Values estimated by a neural network.

crystal & symmetry & functional & average electron effective mass [m_0] \\
\hline
Ba3MnMo2O9 & C2 & ML-r²SCAN+U & 2.49 \\
Gd3As2O7Cl & P42/ncm & ML-r2SCAN & 1.55 \\
C16H14N4MnO6S4 & P-1 & ML-r²SCAN+rVV10 & 5.1 \\
Re4Ge7 & P-4c2 & ML-r2SCAN & 1.67 \\
SrZnSbI & P1 & ML-r²SCAN+rVV10 & 0.30 \\
Li6Mn3V5Co3O22 & P21 & ML-r²SCAN+U & 11.9 \\
Lu3SiAt6H4 & Ibam & ML-r²SCAN+rVV10 & 0.75 \\
La6FeSn2Se14 & P3 & ML-r2SCAN & 8.4 \\
Sb4Se3S3 & Pmc2_1 & ML-r²SCAN+rVV10 & 0.44 \\
Hf3Fe3O4F11 & P-1 & ML-r²SCAN+U & 29 \\
Zr6CO14 & Cmce & ML-r2SCAN & 2.09 \\
Na2Be(SeO4)2·2H2O & P2_1/c & ML-r2SCAN & 0.62 \\
CsSeO2F & P2_1/m & ML-r²SCAN+rVV10 & 1.40 \\
Mg6CdO7 & R-3m & ML-r2SCAN & 0.39 \\
Cs2TlUBr6 & Fm-3m & ML-r²SCAN+U & 0.91 \\
C4H4Br2CuN8O6 & P2_1/c & ML-r²SCAN+rVV10 & 22.3 \\
Mg4In2O7 & Cmcm & ML-r²SCAN+rVV10 & 0.32 \\
AsI4F & I-4 & ML-HSE06 with spin-orbit coupling where it matters, over all directions & 0.63 \\
Lu2ScAl5O12 & I41/acd & ML-r2SCAN & 1.04 \\
MgMnBr4 & P2/m & ML-r²SCAN+U+rVV10 & 2.00 \\
ZnZrN2 & P3m1 & ML-r2SCAN & 1.42 \\
Na5TcO6 & C2/m & ML-r2SCAN & 2.46 \\
Cu2Ge2Te5As2Se5 & Pca21 & ML-r²SCAN+rVV10 & 0.63 \\
HfZrSn2O6 & R3m & ML-r²SCAN+rVV10 & 0.56 \\
NH4Ho(SO4)2·H2O & P2_1/c & ML-r2SCAN & 0.71 \\
S7H3RbN2O6 & C2/c & ML-r²SCAN+rVV10 & 8.6 \\
SrLa2MnO6 & P21/c & ML-r²SCAN+U & 3.1 \\
Tl2Hg2SeS & Cm & ML-r²SCAN+rVV10 & 0.32 \\
C9H14O3 & P-1 & ML-r²SCAN+rVV10 & 6.8 \\
FeRuInO6 & P4_2nm & ML-r²SCAN+U & 2.22 \\
olivine-type LiLuSiO4 & - & ML-r2SCAN & 0.51 \\
Ta3YN6 & R-3 & ML-r2SCAN & 0.95 \\